Machine-learning estimates, not calculations

According to ML-r2SCAN+rVV10, the P4/mmm MnPt(001)/P6_3/mmc Ti2AlC(0001) interface has a work of separation W_sep of 4.02 J/m^2. According to ML-r2SCAN+rVV10, the Pnma ZrGe(010)/P4/nmm TaMoN(001) interface has a work of separation W_sep of 1.73 J/m^2. According to ML-r2SCAN+rVV10, the F-43m CuCl(100)/Fm-3m BaF2(111) interface has a work of separation W_sep of 0.4 J/m^2. At the ML-r2SCAN+rVV10 level, the Im-3m Li(100)/Fm-3m HfC(100) interface shows a work of separation W_sep of 1.53 J/m^2. According to ML-r2SCAN+rVV10, Pnnm CuSe2(010) on I4/mmm In(110) has a work of separation W_sep of 0.85 J/m^2. At the ML-r2SCAN+rVV10 level, I4/mcm Mo5Si3(110) on P213 PtAl(110) shows a work of separation W_sep of 4.04 J/m^2. According to ML-r2SCAN+rVV10, Fm-3m Co(110) on Pm-3m HoHg(110) has a work of separation W_sep of 3.05 J/m^2. According to ML-r2SCAN+rVV10, I4/m Ta4N5(100) on P4/nmm ZrSiSe(001) has a work of separation W_sep of 1.22 J/m^2. According to ML-r2SCAN+rVV10, the P-6m2 WC(10-11)/Pm-3m HoRh(110) interface has a work of separation W_sep of 3.56 J/m^2. According to ML-r2SCAN+rVV10, the P6_3/mmc WB2(0001)/Fm-3m Ir(110) interface has a work of separation W_sep of 6.58 J/m^2. At the ML-r2SCAN+rVV10 level, the Fd-3m Bi2Ir2O7(111)/R-3m Bi2Te2S(0001) interface (remark: this method failed a lab check: work of separation) shows a work of separation W_sep of 0.65 J/m^2. According to ML-r2SCAN+rVV10, Cr(110) in contact with CdF2(110) (remark: this method failed a lab check: a work of adhesion's change between two substrates) has a work of separation W_sep of 2.32 J/m^2. According to ML-r2SCAN+rVV10, the P6_3/mmc Tc(10-11)/I-42d AgAlTe2(103) interface (remark: this method failed a lab check: work of separation) has a work of separation W_sep of 2.39 J/m^2. According to ML-r2SCAN+rVV10, P-6m2 TaN(10-10) on Fd-3m Ge(100) (remark: this method failed a lab check: work of separation) has a work of separation W_sep of 1.6 J/m^2. At the ML-r2SCAN+rVV10 level, the I4_1/a CaMoO4(001)/P2_1/c TaON(100) interface shows a work of separation W_sep of 1.85 J/m^2. At the ML-r2SCAN+rVV10 level, the Pm-3m ScAl3(100)/Pnnm CaCl2(010) interface (remark: this method failed a lab check: work of separation) shows a work of separation W_sep of 0.66 J/m^2. At the ML-r2SCAN+rVV10 level, CuPd(110) in contact with Sr-terminated SrSnO3(010) (remark: this method failed a lab check: a work of adhesion's change between two substrates) shows a work of separation W_sep of 1 J/m^2. According to ML-r2SCAN+rVV10, the Pm-3m ScPt3(100)/P-62m TaN(11-20) interface has a work of separation W_sep of 2.92 J/m^2. According to ML-r2SCAN+rVV10, the P4/mmm FePt(101)/P-6m2 InSe(0001) interface (remark: this method failed a lab check: work of separation) has a work of separation W_sep of 0.7 J/m^2. At the ML-r2SCAN+rVV10 level, the Fd-3m YRh2(111)/Fm-3m LuS(100) interface shows a work of separation W_sep of 2.04 J/m^2. At the ML-r2SCAN+rVV10 level, the P6/mmm TaB2(10-11)/P6_3/m Ti3Se4(10-10) interface shows a work of separation W_sep of 1.65 J/m^2. At the ML-r2SCAN+rVV10 level, the Pm-3m ZrIr3(111)/I4/mmm In(101) interface shows a work of separation W_sep of 2.92 J/m^2. At the ML-r2SCAN+rVV10 level, I4/m Ti5Te4(100) on Fm-3m Xe(111) (remark: this method failed a lab check: work of separation) shows a work of separation W_sep of 0.16 J/m^2. According to ML-r2SCAN+rVV10, the P4/mmm PdHg(101)/P6_3/mmc PdTe(10-10) interface has a work of separation W_sep of 1.22 J/m^2.